formula & space group & case & functional & remark & result \\
\hline
intermetallic V$_{5}$Mo$_{4}$Cr & P$\bar{3}$m1, trigonal & - & ML-r²SCAN & - & formation energy per atom -0.08 eV per atom \\
B$_{8}$Ga$_{23}$IrO$_{48}$ & P1, triclinic & - & ML-HSE & - & predicted bandgap energy 3.03 eV \\
Li2SrTiO4 & P3121 & at 300 K & ML-r²SCAN & - & phonon thermal conductivity of the isotopically pure crystal 3.13 W/(m K) \\
β-Al$_{1.25}$In$_{0.25}$Ga$_{0.5}$O$_{3}$/β-(Al$_{x}$Ga$_{1-x}$)$_{2}$O$_{3}$ (x = 0.125), ($\bar{2}$01) orientation, at the in-plane lattice constant of β-Al$_{0.75}$Ga$_{1.25}$O$_{3}$ & - & - & an ML model of a dielectric-dependent hybrid+SOC & this method failed a lab check & conduction band offset E$_{c}$(β-Al$_{0.25}$Ga$_{1.75}$O$_{3}$) − E$_{c}$(β-Al$_{1.25}$In$_{0.25}$Ga$_{0.5}$O$_{3}$) -0.57 eV \\
Mg$_{x}$Zn$_{1-x}$O (x = 0.375)/In$_{0.25}$Al$_{0.5}$Ga$_{0.25}$N, (0001) orientation, at the in-plane lattice constant of GaN & - & - & ML-HSE06+SOC & this method failed a lab check & valence band offset E$_{v}$(Mg$_{0.375}$Zn$_{0.625}$O) − E$_{v}$(In$_{0.25}$Al$_{0.5}$Ga$_{0.25}$N) -0.20 eV \\
amorphous Si$_{0.82}$Al$_{0.18}$O$_{x}$N$_{y}$ (N/(N+O) = 0.2) & - & - & ML-r2SCAN+rVV10 & a learned potential made the glass & ρ 2.53 g/cm^3 \\
K$_{3}$Sb(0001) (P6$_{3}$/mmc)/Ba$_{2}$PbO$_{4}$(110) (I4/mmm) heterojunction & - & - & ML-r2SCAN+rVV10 with HSE06 band edges & - & valence band offset E$_{v}$(K$_{3}$Sb) − E$_{v}$(Ba$_{2}$PbO$_{4}$) 1.94 eV \\
interface between Ti$_{2}$Ga$_{3}$ and Si(110) & - & - & ML-r2SCAN with HSE06 band edges & this method failed a lab check & n-type barrier height 0.37 eV \\
Li$_{2}$ZrSc$_{2}$Ti$_{4}$Fe$_{2}$O$_{17}$ & C2/m, monoclinic & - & ML-GGA-PBEsol & - & clamped-ion dielectric permittivity ε(∞) 5.87 \\
In$_{x}$Al$_{1-x}$As (x = 0.1875)/In$_{0.5}$Al$_{0.5}$As$_{0.875}$P$_{0.125}$, (001) orientation, at the in-plane lattice constant of InAs$_{0.25}$P$_{0.75}$ & - & - & ML-HSE06+SOC & this method failed a lab check & conduction band offset E$_{c}$(In$_{0.5}$Al$_{0.5}$As$_{0.875}$P$_{0.125}$) − E$_{c}$(In$_{0.1875}$Al$_{0.8125}$As) -0.22 eV \\
CsAcSe2 & R-3m & - & ML-r2SCAN+rVV10 & - & predicted bandgap energy 2.68 eV \\
Zr$_{4}$S$_{6}$(SH)$_{4}$·H$_{2}$S & C2/c, monoclinic & - & ML-r²SCAN & - & high-frequency dielectric constant ε$_{∞}$ (r2SCAN) 5.70 \\